# A fitted model's guesses

According to ML-r2SCAN, Bi2Ge2Ir4KSi2Sr2Zn2 in No. 139 has a shear modulus of elasticity of 33.0 GPa.

At the ML-r2SCAN+U level, potassium titanium cobalt oxide (K2Ti3CoO8) in No. 2 shows a shear modulus of elasticity of 37.8 GPa.

At the ML-r2SCAN level, AsCu2LaN in No. 63 shows a shear modulus of elasticity of 59 GPa.

At the ML-r2SCAN level, thulium aluminum carbide (Tm3AlC3) in No. 3 shows a shear modulus of elasticity of 59 GPa.

According to ML-r2SCAN+rVV10, lanthanum scandium platinum oxide (La3ScPt2O8) in No. 6 has a shear modulus of elasticity of 53 GPa.

According to ML-r2SCAN+rVV10, thallium manganese iodide (Tl4MnI6) in No. 128 has a shear modulus of elasticity of 9.6 GPa.

At the ML-r2SCAN+rVV10 level, intermetallic Th5Zr2AlTc3 in No. 72 shows a shear modulus of elasticity of 34.5 GPa.

According to ML-r2SCAN+rVV10, Li4CeHo3Te7Se in P-3m1 has a shear modulus of elasticity of 22.7 GPa.